Properties predicted by machine learning for known or invented materials (not simulated directly).

compound  symmetry  functional  result
Ag2ZnSiSe4  P1  ML-r2SCAN, quasi-harmonic to first order  average linear CTE at 300 K (r2SCAN) 8.5 ppm/°C
Co$_{20}$Si$_3$B$_6$  Fm$\bar{3}$m, No. 225  ML-r2SCAN meta-GGA  average linear thermal expansion coefficient at 300 K 11.3 ppm/°C
Rb$_2$LiRh$_3$F$_{12}$  R$\bar{3}$m, No. 166  ML-r2SCAN meta-GGA  average linear thermal expansion coefficient at 300 K 20.6 ppm/°C
ZrIrGe  P$\bar{6}$2m, No. 189  ML-r2SCAN, quasi-harmonic to first order  average linear CTE at 300 K (r2SCAN) 8.6 ppm/°C
Mg$_3$Ta$_2$Al$_{18}$  Fd$\bar{3}$m, No. 227  ML-r2SCAN meta-GGA  average linear thermal expansion coefficient at 300 K 13.2 ppm/°C
InGa  P6$_3$/mmc, No. 194  ML-r2SCAN meta-GGA  average linear thermal expansion coefficient at 300 K 22.4 ppm/°C
SnN  Pnma  ML-r2SCAN, quasi-harmonic to first order  average linear CTE at 300 K (r2SCAN) 8.3 ppm/°C
NaYO$_2$  R$\bar{3}$m, No. 166  ML-r2SCAN, quasi-harmonic to first order  average linear CTE at 300 K (r2SCAN) 14.6 ppm/°C
orthopyroxene LiScGe$_2$O$_6$  -  ML-r2SCAN, quasi-harmonic to first order  average linear CTE at 300 K (r2SCAN) 9.2 ppm/°C
Ti$_{21}$In$_9$Ge$_5$Ru$_6$  C2/c, No. 15  ML-r2SCAN meta-GGA  average linear thermal expansion coefficient at 300 K 9.2 ppm/°C
Pt2ZrO6  Pnnm  ML-r2SCAN, quasi-harmonic to first order  average linear CTE at 300 K (r2SCAN) 3.2 ppm/°C
BaCaTa$_2$O$_7$  Immm, No. 71  ML-r2SCAN meta-GGA  average linear thermal expansion coefficient at 300 K 8.8 ppm/°C
CaZnSi  P6$_3$/mmc, No. 194  ML-r2SCAN meta-GGA  average linear thermal expansion coefficient at 300 K 14.2 ppm/°C
ScRh$_3$  Pm$\bar{3}$m, No. 221  ML-r2SCAN meta-GGA  average linear thermal expansion coefficient at 300 K 9.8 ppm/°C
YZr$_3$Al$_3$  P$\bar{6}$m2, No. 187  ML-r2SCAN, quasi-harmonic to first order  average linear CTE at 300 K (r2SCAN) 8.9 ppm/°C
Mg$_5$Fe$_5$Cu$_3$Rh$_2$  Pnma, No. 62  ML-r2SCAN meta-GGA  average linear thermal expansion coefficient at 300 K 13.7 ppm/°C